Estimated by a model fitted to DFT

Formula & System & Method & Remark & Result \\
\hline
GaN & Cu_i in charge state +2, wurtzite & surrogate HSE06 & - & activation energy for migration 0.88 eV \\
β-Si3N4 & calcium replacing a silicon atom paired with a magnesium atom occupying a silicon site & ML-HSE06 & shallow levels aren't counted & transition level above valence band (-1/-2) 1.77 eV \\